# ML estimates (not calculations)

When a v_H center in rock-salt potassium hydride is calculated with ML-hybrid DFT (HSE06) (remark: further charges may be stable), the Ec − ε(0/-) is 0.2 eV.
We ran ML-r2SCAN+rVV10 with HSE06 band edges on a Br_S center in ordered MgTe₀.₇₅S₀.₂₅ (#25) (remark: further charges may be stable) and found that its Ec − ε(0/-) is 0.1 eV.
When a P_O center in Rb₂Bi₂(SeO₃)₃F₂ (#8) is calculated with ML-DD-RSH-CAM (remark: further charges may be stable), the Ec − ε(0/-) is 2.7 eV.
When Li vacancy in AgLiHgSiS4 (I-4) is calculated with ML-hybrid DFT (HSE06) (remark: further charges may be stable), the Ec − ε(0/-) is 2.1 eV.
We ran ML-hybrid DFT (HSE06) on O on As's site in RuAs4 (C2/c) (remark: further charges may be stable) and found that its Ec − ε(0/-) is 0.3 eV.
When a Mn_Se center in MgMn₃Se₄ (#215) is calculated with ML-hybrid DFT (HSE06) (remark: further charges may be stable), the Ec − ε(0/-) is 0.7 eV.
We ran ML-r2SCAN with HSE06 band edges on a N_O center in Cd₂Te₃O₈ (#15) (remark: further charges may be stable) and found that its Ec − ε(0/-) is 3.3 eV.
When a S_P center in GePS (#52) is calculated with ML-hybrid DFT (HSE06) (remark: further charges may be stable), the Ec − ε(0/-) is 0.8 eV.
When P vacancy in Li2MgZnP2 (I-42d) is calculated with ML-r2SCAN with HSE06 band edges (remark: further charges may be stable), the Ec − ε(0/-) is 0.3 eV.
We ran ML-r2SCAN with HSE06 band edges on a N_Ga center in YGa₃N₄ (#215) (remark: further charges may be stable) and found that its Ec − ε(0/-) is 0.6 eV.
When a Pd_Au center in Au₂(SeO₃)₂(SeO₄) (#36) is calculated with ML-r2SCAN+rVV10 with HSE06 band edges (remark: further charges may be stable), the Ec − ε(0/-) is 0.5 eV.
When a v_O center in Y₄PdO₇ (#2) is calculated with ML-r2SCAN with HSE06 band edges (remark: further charges may be stable), the Ec − ε(0/-) is 0.4 eV.
When Sb on Sn's site in Cu2BeSnS4 (I-42m) is calculated with ML-hybrid DFT (HSE06) (remark: further charges may be stable), the Ec − ε(0/-) is 0.2 eV.
We ran ML-DD-RSH-CAM on a v_F center in Ba₃Ga₂F₁₂ (#58) (remark: further charges may be stable) and found that its Ec − ε(0/-) is 2.5 eV.
When an Al_Ge center in CaGe₄O₉ (#5) is calculated with ML-hybrid DFT (HSE06) (remark: further charges may be stable), the Ec − ε(0/-) is 3.9 eV.
When a Ho_Hf center in hafnium oxide (HfO₂) (#14) is calculated with ML-r2SCAN with HSE06 band edges (remark: further charges may be stable; 4f levels left out), the Ec − ε(0/-) is 5.0 eV.
We ran ML-hybrid DFT (HSE06) on a N_P center in cadmium diphosphide (CdP₂) (#96) (remark: further charges may be stable) and found that its Ec − ε(0/-) is 0.2 eV.
We ran ML-hybrid DFT (HSE06) on a Zn_Sc center in AgScS₂ (#164) (remark: further charges may be stable) and found that its Ec − ε(0/-) is 1.9 eV.
When a v_Se center in lanthanum copper oxyselenide (LaCuOSe) (#129) is calculated with ML-hybrid DFT (HSE06) (remark: further charges may be stable), the Ec − ε(0/-) is 0.7 eV.
When interstitial H in RbLiMoO4 (Cc) is calculated with ML-hybrid DFT (HSE06) (remark: further charges may be stable), the Ec − ε(0/-) is 0.9 eV.
When a v_Cu center in Cu₂SrTe₃ (#9) is calculated with ML-r2SCAN+rVV10 with HSE06 band edges (remark: further charges may be stable), the Ec − ε(0/-) is 0.9 eV.
We ran ML-hybrid DFT (HSE06) on a Sb_Sn center in K₂Sn₃O₇ (#14) (remark: further charges may be stable) and found that its Ec − ε(0/-) is 0.1 eV.
When a v_Sn center in Hf₃Sn₂S₈ (#55) is calculated with ML-hybrid DFT (HSE06) (remark: further charges may be stable), the Ec − ε(0/-) is 1.3 eV.
When an Oᵢ center in Ra₇Hf(BO₃)₆ (#148) is calculated with ML-r2SCAN with HSE06 band edges (remark: further charges may be stable), the Ec − ε(0/-) is 3.3 eV.
When a Sc_Mg center in MgGeTe₂ (#166) is calculated with ML-DD-RSH-CAM (remark: further charges may be stable), the Ec − ε(0/-) is 0.0 eV.
When Nb on Ti's site in TiGeO4 (Cmmm) is calculated with ML-hybrid DFT (HSE06) (remark: further charges may be stable), the Ec − ε(0/-) is 0.0 eV.
When an Al_Hf center in Sc₂Hf₂O₇ (#12) is calculated with ML-r2SCAN with HSE06 band edges (remark: further charges may be stable), the Ec − ε(0/-) is 4.9 eV.
When Al on Ti's site in Ba4Ti3O10 (Fmm2) is calculated with ML-r2SCAN with HSE06 band edges (remark: further charges may be stable), the Ec − ε(0/-) is 3.0 eV.
We ran ML-hybrid DFT (HSE06) on a v_Se center in ordered AgGa₀.₅Al₀.₅Se₂ (#82) (remark: further charges may be stable) and found that its Ec − ε(0/-) is 0.3 eV.
When a C_Te center in AgCuZnSiTe₄ (#82) is calculated with ML-r2SCAN+rVV10 with HSE06 band edges (remark: further charges may be stable), the Ec − ε(0/-) is 0.8 eV.
We ran ML-DD-RSH-CAM on a P_In center in indium phosphide (InP) (#186) (remark: further charges may be stable) and found that its Ec − ε(0/-) is 0.0 eV.
We ran ML-r2SCAN+rVV10 with HSE06 band edges on Ag vacancy in AgCuBeSiTe4 (I-4) (remark: further charges may be stable) and found that its Ec − ε(0/-) is 1.1 eV.